Every entry in this file is a machine-learned estimate of what the listed functional would return, not a calculated or measured result. Some random noise has been added.

The entry for substitutional N on the Ge site at the interface of PdCu on Ge(001) (remark: an idealized interface) records the ML-estimated r2SCAN segregation energy as -1.5 eV.
Using ML-estimated r2SCAN, we find that the segregation energy (negative when the best interface site is more stable than a site inside the semiconductor) for substitutional Zn on the Si site at the boundary between SiGe(110) and a film of HfIr3 (remark: an idealized interface) is -0.9 eV.
System: a layer of Pb(001) on a substrate of Si-ended A15-type Mo3Si(110) with a sheet density of 6.0e14 C atoms per cm² sandwiched between them (remark: this method has passed no lab check, and failed one on pairs that react); functional: ML-estimated r2SCAN+rVV10; interfacial work of separation (both surfaces relaxed, impurity retained by the one that binds it more strongly): 1.2 J/m2.
Using ML-estimated r2SCAN, we find that the dopant segregation energy for Ti2In5 (relaxed from COD 7222709) on Si(111) with Bi occupying one Si site at the interface (remark: an idealized interface) is about -1.49 eV.
Within the ML-estimated HSE06 approximation, the neutral complex binding energy for an added Ti atom on top of the layer with the Ca_Mo substitutional defect as its nearest neighbour in monolayer MoSe2 takes the value 2.1 eV.
Note that the ML-estimated r2SCAN minimum segregation energy (interface minus semiconductor interior, at the most favourable site) for an extra Co atom between lattice sites at the TaSi2/Ge(111) interface (remark: an idealized interface) is -2.6 eV.
ML-estimated r2SCAN+rVV10 puts the film-substrate work of separation (including relaxation, with the impurity remaining on the surface where it is more stable) for an overlayer of Au(111) on rock salt-type NbC(110) with 12.1 atoms of Cl per square nanometre at the buried interface (remark: this method has passed no lab check, and failed one on pairs that react) at about 1.04 J/m².
The ML-estimated r2SCAN value of the bulk-to-interface segregation energy for the Sn-on-Ge substitution where V3Si (A15) meets Ge(001) (remark: an idealized interface) is about -0.4 eV.
Estimated pair stabilization energy (energy saved by combining two neutral defects into a neutral complex) for the 1NN complex of an interstitial Zn atom with a single Li interstitial in AlN (P63mc) (ML-estimated HSE06): 1.2 eV.
Note on Ca(111) on Al-ended V2AlC(0001) (211 MAX structure) with 3.2 S atoms per square nanometre between them (remark: this method has passed no lab check, and failed one on pairs that react): work of separation (relaxed separated slabs minus the joined interface, per unit area, with the impurity on its preferred side) with ML-estimated r2SCAN+rVV10 is about 2.1 J/m².
The binding energy (energy released when two neutral defects form a neutral pair) for the N_i defect as a nearest neighbour of vanadium occupying one Ge site in Ge, according to ML-estimated HSE06, is 2.8 eV.
